Nb<sub>3</sub>C<sub>2</sub> (space group C2/m, no. 12) by ML-DFT-r2SCAN => K<sub>0</sub> 239 GPa
LiY<sub>2</sub>CuSe<sub>4</sub> (space group P2/m, no. 10) by ML-DFT-r2SCAN => K<sub>0</sub> 54 GPa
SrGa<sub>2</sub>Te<sub>4</sub> (space group I422, no. 97) by ML-r2SCAN+rVV10 => effective hole mass 0.55 m0
Ba<sub>2</sub>Li<sub>2</sub>HfTeSe<sub>4</sub>O<sub>16</sub> (space group P-1, no. 2) by ML-DFT-r2SCAN => effective hole mass 9.3 m0
monolayer MoSSe (Se side down) in contact with Cd(10-10) by ML-r2SCAN+rVV10 with HSE06 band edges (remark: this method failed a lab check) => Φ<sub>Bn</sub> 0.68 eV
GdAu3O6 (space group C2/c) by ML-DFT-HSE06 => electronic part of the relative permittivity (ε<sub>el</sub>) 5.62
C<sub>12</sub>H<sub>7</sub>Br<sub>3</sub>O (space group P-1, no. 2) by ML-DFT-HSE06 => predicted electronic band gap 3.54 eV
Ti2Nb2C3 (space group C2/m), (001) surface by ML-DFT-r2SCAN => workfunction 3.53 eV
amorphous SiO<sub>2</sub>/HfO<sub>2</sub> gate stack with 75% Al–25% Tc oxide dipole layer by ML-DFT-r2SCAN (remark: a learned potential made the glass; this method failed a lab check; the HfO2 is largely crystalline) => threshold voltage shift 0.041 V
BaSnTeO<sub>6</sub> (space group P312, no. 149), temperature: 300 by ML-DFT-r2SCAN => κ<sub>L</sub> (avg., isotopically pure, 300 K, r2SCAN-BTE) 6.7 W/mK
HfIn<sub>2</sub>Ga<sub>2</sub>Hg<sub>2</sub>S<sub>6</sub> (120) (space group Pmn2<sub>1</sub>, no. 31) by ML-r2SCAN+rVV10 => valence band maximum below the vacuum level 5.22 eV
CaMn<sub>2</sub>SnO<sub>6</sub> (space group Amm2, no. 38) by ML-DFT-r2SCAN => κ<sub>L</sub> (avg., isotopically pure, 300 K, r2SCAN-BTE) 6.8 W/mK
Hf<sub>6</sub>Ti<sub>3</sub>Nb<sub>3</sub>Mo<sub>19</sub>Pd (space group R-3m, no. 166) by ML-DFT-r2SCAN => intraband plasma frequency 3.83 eV
Co<sub>49</sub>Zr<sub>30</sub>B<sub>14</sub>Ga<sub>7</sub> metallic glass by ML-DFT-r2SCAN (remark: a learned potential made the glass; the modulus is about 15% above a fully relaxed glass's) => Young's modulus (Y) 128 GPa
NaMo3O4(PO4)3 (space group P-1) by ML-r2SCAN+U and PBEsol+U => total (electronic + ionic) dielectric constant 9.3
Cd<sub>2</sub>ZnTe<sub>3</sub> (space group Cc, no. 9), Li<sub>Zn</sub> defect by ML-DFT-HSE06 (remark: further charges may be stable) => ε(-/0) − E<sub>v</sub> 0.03 eV
Zn<sub>4</sub>HfS<sub>6</sub> (space group P2/m, no. 10) by ML-r2SCAN+rVV10 => K<sub>0</sub> 52 GPa
AcCoH<sub>6</sub> (space group R-3m, no. 166) by ML-DFT-r2SCAN => conduction-band effective mass 0.75 m0
Ti<sub>2</sub>Al (10-10) (space group P6<sub>3</sub>/mmc, no. 194) by ML-r2SCAN+rVV10 => workfunction 3.90 eV
SrHo2PtO5 (space group P4/mbm), Sr migration by the vacancy mechanism, charge: 2, path: the easiest by ML-r2SCAN on a learned potential's paths => activation barrier for hopping 2.28 eV
Ta<sub>3</sub>PtC<sub>2</sub>N (space group Amm2, no. 38) by ML-DFT-r2SCAN => modulus of rigidity 155 GPa
Na<sub>2</sub>S (space group Fm-3m, no. 225) by ML-DFT-r2SCAN (remark: without LO-TO splitting) => top zone-centre optical mode 223 cm^-1
Y<sub>5</sub>Fe<sub>19</sub>P<sub>12</sub> (10-11) (space group P-62m, no. 189) by ML-DFT-r2SCAN => γ<sub>surf</sub> 1.68 J/m2
Li<sub>2</sub>SrSnSe<sub>4</sub> (space group I-42m, no. 121) by ML-DFT-HSE06 => electronic part of the relative permittivity (ε<sub>el</sub>) 5.39